Estimates, from a fitted model

Columns: ML-estimated static relative permittivity; ML-estimated heat of formation [eV per atom]
La$_2$SiMo$_2$O$_9$ 16.4 -2.96
K2RbBO3 7.7 -2.19
Sc2S5O13 8.2 -1.97
SrTi$_{0.59}$Hf$_{0.41}$O$_3$ 76 -3.56
BaPdP$_2$O$_8$ 8.1 -2.27
Nb$_4$Sr$_4$BaO$_{15}$ 53 -3.21
NiIF 6.1 -1.21
Nb$_3$YBa$_2$GeO$_{12}$ 30.2 -3.08
HfAs$_2$H$_4$O$_9$ 7.7 -1.77
W$_4$Tc$_3$Nd$_2$Rb$_3$O$_{23}$ 17.0 -2.37
LuNdO3 24.0 -3.83
ZnTeO$_4$ (P2/c) 12.1 -1.39
K2RbAs 13.5 -0.46
RbNa3TiO4 8.4 -2.36
CaH$_8$O$_5$ 7.9 -1.42
TiNbAlO6 (P42/mnm) 34.7 -3.15
Pr$_6$O$_4$BrN$_3$ 21.1 -2.79
Sr2PtO3 11.8 -2.33
Ba$_3$As$_3$ClO$_{10}$ (Pnma) 9.2 -2.38
Cd0.6Hg0.4CuH8Cl4O4 5.6 -1.00
FCl 3.65 -0.50
GdLiGeO$_4$ 11.3 -2.81
dicalcium diarsenate 9.3 -2.37
Sc0.6SiBi11.4O20 46.7 -1.57
YAs2F13 4.55 -2.76
GePbWO6 (P312) 35.8 -1.91
Ti$_2$Ge$_3$P$_6$O$_{25}$ 8.5 -2.47
TlGa0.6Al0.4Te2 24.3 -0.47
Ca$_3$H$_2$O$_4$ 10.4 -2.59
SnSbHO$_4$ 12.4 -1.57
Li2PbW2O8 (P-1) 20.7 -2.15
Ba$_{1.5}$Sr$_{0.5}$TmNbCe$_{0.016}$O$_{6.032}$ 36.3 -3.44